Machine-learning estimates, not calculations

ML-estimated r2SCAN+rVV10 predicts that Sm(0001)/Hf(0001) has a separation work of 2.86 J/m2. ML-estimated r2SCAN+rVV10 gives Aea2 Si2CN4(100) on Fm-3m PbF2(110) a separation work of 0.99 J/m2. ML-estimated r2SCAN+rVV10 predicts that YGa2(11-20)/Bi2Ir2O7(111) has a separation work of 2.83 J/m2. ML-estimated r2SCAN+rVV10 gives TiIr3(100)/V2MoO8(010) (remark: this method failed a lab check: work of separation) a separation work of 3.76 J/m2.